Estimated by a model fitted to DFT

Calculations on Al on Si's site next to interstitial C in alpha-quartz SiO2 (P3221) with surrogate HSE06 yield a fixed-charge binding energy for Al_Si(-1) + C_i(+2) → Al_Si–C_i(+1) of 3.08 eV.
With ML-HSE06, we obtain for a Ca_Zr substitution paired with Mg replacing a Zr atom in monoclinic ZrO2 a binding energy of the complex formed via Ca_Zr(-2) + Mg_Zr(0) → Ca_Zr–Mg_Zr(-2) of 0.81 eV.
Calculations on the Mn-on-In substitution next to Mg on the In sublattice in bixbyite In2O3 with estimated HSE06 yield an energy lowering upon pairing, Mg_In(-1) + Mn_In(0) → Mg_In–Mn_In(-1) of 0.03 eV.
With ML-predicted HSE06, we obtain for the As_Si-Mn_i complex in diamond cubic Si (Fd-3m) an association energy for As_Si(+1) + Mn_i(+1) → As_Si–Mn_i(+2) of -0.3 eV.
With ML-estimated HSE06, we obtain for a complex of Fe at a Hf site and La substituting for Hf in o-HfO2 (Pca21) a binding energy (positive if they attract) (Fe_Hf(-2) + La_Hf(-1) → Fe_Hf–La_Hf(-3)) of -0.1 eV.
With ML-HSE06, we obtain for the 1NN complex of a vacant Zr site with W occupying one Hf site in Hf0.5Zr0.5O2 in hafnia's polar orthorhombic form, with Hf and Zr in alternate (001) planes a binding energy for E_F pinned at the conduction band's bottom of -1.41 eV.
Calculations on the vanadium interstitial paired with a substitutional zinc impurity in Ge with ML-estimated HSE06 yield a binding energy Eb for (Zn_Ge–vanadium_i)^• formed from Zn_Ge′′ + vanadium_i^•• + h⁺ (positive means attraction) of 1.49 eV.
With ML-HSE06, we obtain for P on Y's site next to a vacancy of Y in bixbyite Y2O3 a binding energy (attraction positive) for P_Y(0) + v_Y(-3) → P_Y–v_Y(-3) of 0.7 eV.
Calculations on N at an interstitial site and the Cl-on-C substitution on neighbouring sites in 4H-SiC with surrogate HSE06 yield a binding energy (positive if they attract) (between neutral defects) of 2.24 eV.
Calculations on Ga on Hf's site next to Sc on Si's site in hafnon, HfSiO4 with ML-HSE06 yield an energy gain upon Ga_Hf(0) + Sc_Si(0) → Ga_Hf–Sc_Si(0) of 1.22 eV.
Calculations on the first-neighbour pair formed by the C_i defect and Ti occupying one Al site in θ-Al2O3 with ML-predicted HSE06 yield a binding energy (attraction positive) for Ti_Al(+1) + C_i(0) → Ti_Al–C_i(+1) of 0.67 eV.
With ML-HSE06, we obtain for the Sr_Ga-Cr_i pair in wurtzite GaN (P63mc) a binding energy at E_F = mid-gap of 1.45 eV.
Calculations on the Mo-on-La substitution as a nearest neighbour of a vacancy on the Al sublattice in rhombohedral LaAlO3 with surrogate HSE06 yield a charge-conserving binding energy for Mo_La(+3) + v_Al(-1) → Mo_La–v_Al(+2) of 1.18 eV.
Calculations on Fe on La's site next to Li on La's site in hexagonal La2O3 with ML-estimated HSE06 yield a complex binding energy, Fe_La(0) + Li_La(0) → Fe_La–Li_La(0) of 0.58 eV.
Calculations on Y on the Si sublattice paired with the Si monovacancy at nearest-neighbour distance in Si2N2O (Cmc21) with ML-predicted HSE06 yield a pair binding energy at total charge -4 of -0.49 eV.
Calculations on titanium substituting for gallium next to an oxygen atom at an interstitial site in crystalline InGaZnO4, with Ga and Zn ordered in rows with estimated HSE06 yield a complex binding energy for total charge +1 of 0.19 eV.
With estimated HSE06, we obtain for Ca replacing an Al atom paired with an Al atom at an interstitial site in wurtzite AlN (P63mc) a binding energy (attraction positive) for Ca_Al(-1) + Al_i(+1) → Ca_Al–Al_i(0) of 1.06 eV.
Calculations on the Al_Si-C_i pair in β-Si3N4 with surrogate HSE06 yield a binding energy (positive if they attract) (Al_Si(-1) + C_i(-1) → Al_Si–C_i(-2)) of -0.35 eV.
Calculations on an As_Ga substitution next to calcium replacing a gallium atom in beta-Ga2O3 (C2/m) with surrogate HSE06 yield a charge-neutral pair binding energy of 2.66 eV.
Calculations on molybdenum replacing a tungsten atom beside germanium on the tungsten site in bulk 2H-WS2 with ML-predicted HSE06 yield a binding energy of the -1 complex of -0.15 eV.
Calculations on the Ag_Zn-Si_O pair in wurtzite ZnO (P63mc) with surrogate HSE06 yield a binding energy of the +1 complex of 2.19 eV.
Calculations on the first-neighbour pair formed by Ta substituting for Sc and an extra H atom between lattice sites in cubic Sc2O3 (Ia-3) with ML-estimated HSE06 yield a charge-conserving binding energy for Ta_Sc(+2) + H_i(+1) → Ta_Sc–H_i(+3) of -0.39 eV.